Machine-learning estimates, not calculations

We ran surrogate HSE06 on Sn migration by the interstitial mechanism in WSe2 in P63/mmc (bulk 2H, charge 0) and found that its migration energy is 1.18 eV.
When Ta substituting for Sn in the first coordination shell of C substituting for O in tetragonal rutile SnO2 is calculated with ML-estimated HSE06 (remark: shallow levels aren't counted), the +5/+3 level relative to the VBM is 1.27 eV.
We ran ML-predicted HSE06 on one Mg atom in place of a host Zr atom directly beside one Re atom in place of a host Zr atom in monoclinic ZrO2 (remark: shallow levels aren't counted) and found that its E(-2/-3) − E_VBM is 5.11 eV.
When one Ti atom in place of a host Ge atom in the first coordination shell of substitutional Mo on the Ge site in rutile GeO2 in P42/mnm is calculated with surrogate HSE06 (remark: shallow levels aren't counted), the ε(+2/+1) above the valence band maximum is 2.28 eV.
We ran ML-estimated HSE06 on the Ni interstitial with an extra Ga atom between lattice sites as its nearest neighbour in β-Ga2O3 (remark: shallow levels aren't counted) and found that its +3/+1 level, VBM-referenced is 3.52 eV.
When substitutional N on the O site immediately neighbouring Y substituting for Si in α-quartz SiO2 is calculated with ML-estimated HSE06, the neutral complex dissociation energy is 1.69 eV.
When Mn on the Al site paired with a Al vacancy carrying total charge -2 in wurtzite AlN is calculated with ML-estimated HSE06, the migration barrier is 2.61 eV.
We ran estimated HSE06 on C on O's site next to I on O's site in alpha-SnO and found that its fixed-charge binding energy (q = +1) is 0.57 eV.